Predictions of a model fitted to DFT for possibly hypothetical materials (not simulated directly):

Crystal; Symmetry; Theory; Result
Mg2In3Te9As9P2; R3; ML-r2SCAN+SOC; k-linear conduction-band spin-splitting coefficient 0.220 eV Å
Sc2Zn2Sn; P4/mbm; ML-r2SCAN meta-GGA; Poisson's ratio ν 0.24
Li2Ta2O3F6; P212121; ML-r2SCAN+SOC; energy separation of the spin-split valence bands 0.4 meV
Fd-3m SrPd2(100) on P4/nmm InBi(102); -; ML-r2SCAN+rVV10; ΔΦ (film relative to the substrate) -0.5 eV